Surrogate-model predictions

With ML-predicted DFT-HSE06, we obtain for the K–C complex (K_Zr–C_Zr) in zircon (ZrSiO4) a pairing energy (positive if bound) for C_Zr′′ + K_Zr′′′ → (C_Zr-K_Zr)′′′′′ of -0.69 eV. Calculations on the vacancy–S complex (V_O–S_O) in cubic MgO (Fm-3m, cubic) with estimated DFT-HSE06 (remark: shallow levels aren't counted) yield a (1+/0) charge transition level above the VBM of 3.9 eV. With ML-DFT-r2SCAN, we obtain for Mn diffusing interstitially in rhombohedral AlLaO3 (1+ charge state) a migration barrier of 1.56 eV. Calculations on Ga on O's site next to Ge on Ga's site in beta-Ga2O3 (C2/m) with ML-estimated DFT-HSE06 yield a pairing energy (positive if bound) for Fermi level at the conduction band minimum of 1.19 eV. Calculations on B diffusing interstitially in garnet Al5Y3O12 (1+ charge state) with ML-estimated DFT-HSE06 yield a migration barrier of 1.23 eV. With estimated DFT-HSE06, we obtain for the W–Lu complex (W_Zn–Lu_Ga) in monoclinic ZnGaInO4 (P2/m, monoclinic) (an ordered alloy) a pairing energy (positive if bound) for Lu_Ga^{×} + W_Zn^{•} → (Lu_Ga-W_Zn)^{•} of 0.11 eV. Calculations on F on O's site next to interstitial C in theta-Al2O3 (C2/m) with estimated DFT-HSE06 (remark: shallow levels aren't counted) yield a (0/1−) charge transition level above the VBM of 4.17 eV. With estimated DFT-HSE06, we obtain for Cu migration by the interstitial mechanism in LiTaO3 (R3c) (rhombohedral, charge 0) a migration barrier of 1.26 eV. Calculations on the C–S complex (C_i–S_O) in quartz-type GeO2 with ML-predicted DFT-HSE06 yield a pairing energy (positive if bound) for Fermi level at the conduction band minimum of 1.02 eV. Calculations on the Na–Mg complex (Na_W–Mg_W) in 2H-WS2 (P63/mmc, hexagonal) with ML-predicted DFT-HSE06 yield a pairing energy (positive if bound) for neutral defects of 1.95 eV. With estimated DFT-r2SCAN, we obtain for I migration by the vacancy mechanism in SiC (F-43m) (3C, on Si's site, paired with a vacancy of Si, charge 0) a migration barrier of 4.45 eV. Calculations on C on O's site next to Se on O's site in rutile TiO2 (P42/mnm) with ML-predicted DFT-HSE06 yield a pairing energy (positive if bound) for neutral defects of 0.54 eV. With surrogate DFT-HSE06, we obtain for Zr on B's site next to a vacancy of N in BN (F-43m) a pairing energy (positive if bound) for Zr_B^{•} + V_N^{•} → (Zr_B-V_N)^{••} of 1.42 eV. With ML-DFT-HSE06, we obtain for the Fe–Nb complex (Fe_i–Nb_Hf) in monoclinic HfO2 (P21/c, monoclinic) a pairing energy (positive if bound) for Nb_Hf′ + Fe_i^{×} → (Nb_Hf-Fe_i)′ of 0.39 eV. With ML-DFT-r2SCAN, we obtain for F diffusing interstitially in bixbyite Sc2O3 (1- charge state) a migration barrier of 1.54 eV. Calculations on Cd migration by the vacancy mechanism in ZrO2 (P21/c) (monoclinic, on Zr's site, paired with a vacancy of Zr, charge -6) with ML-DFT-HSE06 yield a migration barrier of 2.22 eV. Calculations on the N–F complex (N_i–F_N) in wurtzite GaN (P63mc, hexagonal) with estimated DFT-HSE06 (remark: shallow levels aren't counted) yield a (1+/1−) charge transition level above the VBM of 3.08 eV. With ML-estimated DFT-HSE06, we obtain for the Fe–Mg complex (Fe_i–Mg_Si) in quartz (SiO2) (P3221, trigonal) a pairing energy (positive if bound) for Mg_Si′′ + Fe_i^{•} → (Mg_Si-Fe_i)′ of 3.06 eV. With surrogate DFT-HSE06, we obtain for the Na–As complex (Na_i–As_Si) in diamond cubic Si (Fd-3m, cubic) (remark: shallow levels aren't counted) a (2+/0) charge transition level below the CBM of 0.27 eV. Calculations on the N–F complex (N_i–F_i) in hexagonal La2O3 with ML-predicted DFT-HSE06 yield a pairing energy (positive if bound) for F_i′ + N_i^{•••} → (F_i-N_i)^{••} of 1.24 eV. With ML-DFT-r2SCAN, we obtain for Ru diffusing interstitially in ordered zinc-blende GaInAs2 (3+ charge state) a migration barrier of 1.06 eV. Calculations on the W–Li complex (W_Hf–Li_Hf) in monoclinic ZrHfO4 (Pc, monoclinic) (an ordered alloy) with ML-DFT-HSE06 yield a pairing energy (positive if bound) for Fermi level in the middle of the gap of 1.35 eV. Calculations on the Re–Nb complex (Re_Mo–Nb_Mo) in 2H-MoS2 (P63/mmc, hexagonal) with ML-estimated DFT-HSE06 yield a pairing energy (positive if bound) for neutral defects of 1.35 eV. With estimated DFT-HSE06, we obtain for Ti diffusing interstitially in rhombohedral YOF (2+ charge state) a migration barrier of 1.78 eV.